ML estimates for possibly hypothetical materials

Q: What does ML-r²SCAN give for C2H5Cl3O (space group Pca21, #29)?
A: The optical dielectric constant is 2.40.

Q: What does ML-r²SCAN+rVV10 on a learned potential's paths give for migration of the Sn vacancy in tin(II) chloride (SnCl2) (space group Pnma, #62) (ion charge: 2, path: the easiest)?
A: The migration energy barrier is 0.87 eV.

Q: What does ML-r²SCAN give for NbPt3Ga intermetallic (space group C2/m, #12)?
A: The predicted E_gap is 0.00 eV.

Q: What does ML-r²SCAN+rVV10 with HSE06 band edges give for the Sr-terminated SrHfO3 (010) (orthorhombic perovskite type)/Au (001) interface?
A: The Ec − EF at the interface is 3.40 eV.

Q: What does ML-r²SCAN with HSE06 band edges give for N on S's site in KSnPS4 (space group P21/c) (remark: further charges may be stable)?
A: The charge-state transition level (0/1−) referenced to the VBM is 0.56 eV.

Task: estimate the ML-HSE result for melt-quenched amorphous (MgO)0.817(La2O3)0.183 (remark: a learned potential made the glass).
Answer: predicted bandgap with tail states 4.59 eV

Task: estimate the ML-r²SCAN+rVV10 result for the TiAl-terminated Ti3AlN (001) (antiperovskite type)/Au (001) interface (remark: this method failed a lab check).
Answer: work of separation 3.54 J/m²

Q: What does ML-r²SCAN give for ZrCo6Zn6 intermetallic (space group Immm, #71)?
A: The modulus of rigidity is 61 GPa.

Task: estimate the ML-r²SCAN result for HoPtGe (space group Pnma).
Answer: intraband plasma energy at the r2SCAN level 4.13 eV

Task: estimate the ML-r²SCAN result for the (114) facet of CaIn2Al2 intermetallic (space group I4/mmm, #139).
Answer: vacuum work function 3.90 eV

Task: estimate the ML-r²SCAN result for GeS2 (space group I-42d).
Answer: predicted E_gap 2.98 eV

Q: What does ML-r²SCAN give for In2Ga7Co9Cu (space group I4mm)?
A: The bulk modulus B0 is 144 GPa.